The numbers that follow are not calculations or measurements: all are machine-learned estimates of what the specified method would give. Some random noise has been added.

For the segregation energy (best interface site versus semiconductor bulk, negative values favour pile-up) for substitutional Te at the boundary between Si(110) and a film of Ti2Cu3 (remark: an idealized interface), the surrogate r2SCAN value is about -1.6 eV.
Here the relaxed film-substrate work of separation for the Au(111)-on-YVO4(100) (zircon structure) interface carrying 3.4e14 F atoms per square centimetre (remark: this method failed a lab check: a work of adhesion's change between two substrates) is given by surrogate r2SCAN+rVV10 as about 1.17 J/m².
According to surrogate r2SCAN, the minimum segregation energy (interface minus semiconductor interior, at the most favourable site) for substitutional Sb on the Si site located at the Si(001)/ZrW2 boundary (remark: an idealized interface) equals about -1.3 eV.
In surrogate HSE06, the binding energy (energy released when two neutral defects form a neutral pair) associated with the Ba-on-Sn substitution and the vanadium interstitial on neighbouring sites in rutile SnO2 is 5.7 eV.
According to surrogate r2SCAN+rVV10, the relaxed interfacial work of separation for the Au(111)/Pd-ended delafossite-type PdCoO2(0001) stack with 10.4 atoms/nm² of N between the layers (remark: this method has passed no lab check, and failed one on pairs that react) equals 0.47 J/m2.
Next is a vacant site bordered by two Be in substitutional positions in germanium with the Hf_i defect attached (remark: all defects neutral), where surrogate HSE06 puts the stepwise interstitial binding energy at 3.13 eV.
According to surrogate HSE06, the pair binding energy for a single Zn atom replacing La and the Zr_La substitutional defect in adjacent positions in the La2O3 (P-3m1) lattice (remark: all defects neutral) equals 3.5 eV.
At the surrogate HSE06 level, the capture energy (drop in energy on adding one neutral interstitial to the neutral cluster) for an interstitial S atom added to a dopant-vacancy complex of composition Zn4V in silicon is 4.8 eV.
For reference, the surrogate HSE06 neutral binding energy (referenced to the two isolated neutral defects, positive if pairing is favoured) for one Au atom in an interstitial position trapped at the V_As defect in zinc-blende BAs is about 6.02 eV.
For the binding energy (drop in energy from two distant neutral defects to one neutral pair) of a defect pair in germanium with substitutional Si on the Ge site next to a single Nb atom replacing Ge, surrogate HSE06 yields 0.5 eV.
Using surrogate HSE06, we find that the pair binding energy for a pair of adjacent defects in α-Al2O3 comprising Al at an interstitial site and the H-on-O substitution (remark: all defects neutral) is about 1.45 eV.
The work of separation after relaxation for FeB-type TiSi(001) covered first with Cr at 1.57 monolayer coverage and then with K(110) (remark: this method has passed no lab check, and failed one on pairs that react), according to surrogate r2SCAN+rVV10, is 1.11 J/m².
System: the first-neighbour pair formed by one Pd atom in place of a host B atom and Hf at an interstitial site in BAs (F-43m); functional: surrogate HSE06; complex binding energy (sum of the two neutral formation energies minus that of the neutral pair): about 1.8 eV.
Turning to the Ca-on-Ge substitution with substitutional Fe on the Si site as its nearest neighbour in SiGe, ordered as zinc blende (the real alloy is random), the surrogate HSE06 pair binding strength (energy by which the neutral pair lies below its separate neutral constituents) amounts to about 1.31 eV.
The neutral-pair binding energy (positive when the pair is more stable than its separate neutral parts) that surrogate HSE06 assigns to the nearest-neighbour pair of one Fe atom in an interstitial position and a single Fe atom replacing Ga in Ga2O3 (C2/m) is about 1.2 eV.
